Approximate values from a learned model for materials that may not exist (not simulated directly):

ML-r2SCAN meta-GGA predicts that NaSr2Co8Al6Si2 [P4/mmm] has a states at Fermi level of 0.341 per eV per atom.